Learned estimates of DFT results (not first-principles results):

ML-DFT-HSE06 run on Ca4GeN4 [No. 15] finished: predicted band gap = 2.4 eV
ML-DFT-HSE06 run on ZnSi12H12 [No. 2] finished: predicted band gap = 2.3 eV
ML-DFT-HSE06 run on FeSm2S4 [No. 227] (remark: 4f levels left out) finished: predicted band gap = 1.8 eV
an ML model of an optimally tuned hybrid with spin-orbit coupling run on HfTi2Cu2Ag2PtO10 [Cm] finished: predicted band gap = 2.6 eV
ML-DFT-HSE06 run on NbVO5 [Cc] finished: predicted band gap = 3.5 eV
ML-DFT-HSE06 run on Cu2SrBaS3 [No. 4] finished: predicted band gap = 2.3 eV
ML-DFT-HSE06 run on Cu5Tl3MnSe6 [No. 60] finished: predicted band gap = 0.6 eV
ML-DFT-HSE06 run on MoCr2ZrO8 [No. 2] finished: predicted band gap = 2.2 eV
ML-DFT-HSE06 run on NbHfCrO6 [No. 113] finished: predicted band gap = 3.6 eV
ML-DFT-HSE06 run on SrCr2Te4O12 [No. 10] finished: predicted band gap = 4.1 eV
ML-DFT-HSE06 run on GaPO4 [Cmcm] finished: predicted band gap = 5.5 eV
ML-DFT-HSE06 run on AuSc2Li [No. 216] finished: predicted band gap = 0.3 eV
ML-DD-r²SCANH with spin-orbit coupling run on Na2Sc2W3TeO16 [P2] finished: predicted band gap = 5.6 eV
ML-DFT-HSE06 run on SnRbCsSe2S [No. 6] finished: predicted band gap = 2.9 eV
ML-DFT-HSE06 run on LaV8B7O32 [C2221] finished: predicted band gap = 4.1 eV
ML-DFT-HSE06 run on FeZn4S5 [No. 166] finished: predicted band gap = 2.4 eV
ML-DFT-HSE06 run on SnBa4SiS8 [No. 26] finished: predicted band gap = 3.3 eV
ML-DFT-HSE06 run on La2SeO6 [Aea2] finished: predicted band gap = 4.8 eV
ML-DFT-HSE06 run on Pa2YN3 [No. 139] finished: predicted band gap = 0.0 eV
ML-GW (G0W0 from r²SCAN) run on C16H12N2O4S [P-1] finished: predicted band gap = 4.0 eV
ML-DFT-HSE06 run on SnTlAsO6 [No. 149] finished: predicted band gap = 1.9 eV
ML-DFT-HSE06 run on Al15P16 [No. 5] finished: predicted band gap = 0.0 eV
ML-DFT-HSE06 run on CeCs2I6 [No. 148] finished: predicted band gap = 1.9 eV
ML-DFT-HSE06 run on Ir4TaY2Ge3 [No. 65] finished: predicted band gap = 0.0 eV
ML-DFT-HSE06 run on MoCaSr2O6 [No. 87] finished: predicted band gap = 3.7 eV
ML-DFT-HSE06 run on Sc8Ni3Te16Pt [No. 12] finished: predicted band gap = 0.0 eV
ML-DFT-HSE06 run on Sn3Ag8GaSr8 [No. 71] finished: predicted band gap = 0.0 eV
ML-DFT-HSE06 run on SnBaSc6O12 [No. 146] finished: predicted band gap = 5.6 eV
ML-DFT-HSE06 run on CaS2O6 [No. 14] finished: predicted band gap = 6.6 eV
ML-DFT-HSE06 run on niobium dioxyfluoride [No. 63] finished: predicted band gap = 3.6 eV
ML-GW (G0W0 from r²SCAN) run on CsRbAu2S4 [No. 82] finished: predicted band gap = 2.2 eV
ML-DFT-HSE06 run on SnZnCu2Te3Se [No. 8] finished: predicted band gap = 0.4 eV